formula & functional & remark & work of interfacial separation [J/m^2] \\
\hline
P-3m1 MgBr2 (0001)/Pnma Ca3SiO (001) & ML-r2SCAN+rVV10 & this method failed a lab check & 0.24 \\
Im-3m Ta (110)/Pnma FeB (001) & ML-r2SCAN+rVV10 & this method failed a lab check & 5.20 \\
Pm-3m PdCu3 (110)/C2/m Ni3Sn4 (001), fit 2 & ML-r2SCAN+rVV10 & this method failed a lab check & 2.89 \\
P4/nmm LaOBr (001)/F-43m ScNiSb (110) & ML-r2SCAN+rVV10 & this method failed a lab check & 0.43 \\
P6_3/mcm Sc5Si3 (0001)/R-3m Sr3V2O8 (0001) & ML-r2SCAN+rVV10 & this method failed a lab check & 1.79 \\
R-3m SrCeN2 (10-14)/P6/mmm AlB2 (0001), fit 3 & ML-r2SCAN+rVV10 & this method failed a lab check & 1.98 \\
Fm-3m Li2S(111) on Pnma La2TiO5(001) & ML-r2SCAN+rVV10 & this method failed a lab check & 1.07 \\
P6_3/mmc InSe (0001)/P3_221 SiO2 (10-11), fit 3 & ML-r2SCAN+rVV10 & this method failed a lab check & 0.70 \\